# Approximate values from a learned model for real and hypothetical materials (not first-principles results)

ML-r2SCAN + SOC run on SrSm2Se2O8F4 (space group C2/m) (remark: 4f levels left out) finished: r2SCAN gap with the coupling = 5.22 eV
ML-r2SCAN + SOC run on Ba6 Np2 O18 Pb3 Te1 (space group #12) finished: r2SCAN gap with the coupling = 0.74 eV
ML-r2SCAN + SOC run on Bi4 P6 S21 Sb3 (space group #2) finished: r2SCAN gap with the coupling = 1.24 eV
ML-r2SCAN + SOC run on H₈CN₅ (space group #189) finished: r2SCAN gap with the coupling = 4.30 eV